SrCdSiP7 (P-43n) | ML-DFT-HSE06 | estimated band gap Eg 0.00 eV
tetragonal Ni2NbAcCa2Ba3O13 (#82) | ML-DFT-HSE06 | estimated band gap Eg 2.06 eV
triclinic BiAl3Ca6Sb2S15 (#2) | ML-DD-r2SCANH with spin-orbit coupling | estimated band gap Eg 2.96 eV
Ti4Sn11TeO32 (Fmmm) | ML-DFT-HSE06 | estimated band gap Eg 2.05 eV
C11H19N4O4P (P-1) | ML-DFT-HSE06 | estimated band gap Eg 4.26 eV
tetragonal SnSrCu2Se4 (#82) | ML-GW (G0W0@HSE06) | estimated band gap Eg 0.98 eV
trigonal Cd2Mg4SeS5 (#156) | ML-DFT-HSE06 | estimated band gap Eg 2.60 eV
SnReO4Cl (Pmn21) | ML-DFT-HSE06 | estimated band gap Eg 3.68 eV
ZrOS (P4/nmm) | ML-DFT-HSE06 | estimated band gap Eg 1.61 eV
triclinic PdK4P2S8 (#2) | ML-DFT-HSE06 | estimated band gap Eg 2.90 eV
Cs3Li2Mn4S8Br8 (R-3m) | ML-DFT-HSE06 | estimated band gap Eg 0.00 eV
CsMoF7 (Pa-3) | ML-DFT-HSE06 | estimated band gap Eg 5.29 eV
C10H13Cl3S2Se (P-1) | ML-DFT-HSE06 | estimated band gap Eg 3.04 eV
hexagonal ordered Hf0.4Zr0.6B2 (#191) | ML-DFT-HSE06 | estimated band gap Eg 0.00 eV
orthorhombic Zn11CdTe24O60 (#44) | ML-DFT-HSE06 | estimated band gap Eg 4.08 eV
CdSn2S3 (Cmcm) | ML-HSE06+D3 | estimated band gap Eg 0.99 eV
orthorhombic MgSrH4 (#63) | ML-GW (G0W0@r2SCAN) | estimated band gap Eg 4.63 eV
Mg(NH3)2Cl2 (Imma) | ML-DFT-HSE06 | estimated band gap Eg 6.37 eV
monoclinic Mo8Zr3SiO32 (#5) | ML-DFT-HSE06 | estimated band gap Eg 4.19 eV
monoclinic MgBe2P2O8 (#15) | ML-DFT-HSE06 | estimated band gap Eg 7.85 eV
RbHf2N3 (P-3m1) | ML-DFT-HSE06 | estimated band gap Eg 2.60 eV
orthorhombic In3AsS2 (#51) | ML-DFT-HSE06 | estimated band gap Eg 0.99 eV
monoclinic UAc2Rb3S6 (#12) | ML-DFT-HSE06 | estimated band gap Eg 1.41 eV
GeS2 (I-42d) | ML-DFT-HSE06 | estimated band gap Eg 3.67 eV
triclinic Mn6LiO12 (#1) | ML-DFT-HSE06 | estimated band gap Eg 2.01 eV
rhombohedral NbLi7O6 (#146) | ML-DD-r2SCANH with spin-orbit coupling | estimated band gap Eg 7.03 eV
triclinic Ca2Ga2O5 (#1) | ML-DFT-HSE06 | estimated band gap Eg 4.32 eV
monoclinic GaLiI3 (#11) | ML-GW (G0W0@r2SCAN) | estimated band gap Eg 4.23 eV
Cs2Be4Cl5F5 (Pccn) | ML-DFT-HSE06 | estimated band gap Eg 7.41 eV
orthorhombic SiAs2S5 (#19) | ML-DFT-HSE06 | estimated band gap Eg 2.96 eV
C16H12FNO5S (P-1) | ML-DFT-HSE06 | estimated band gap Eg 3.44 eV
Na2ZnGeB6Se7S3 (Cc) | ML-DFT-HSE06 | estimated band gap Eg 2.75 eV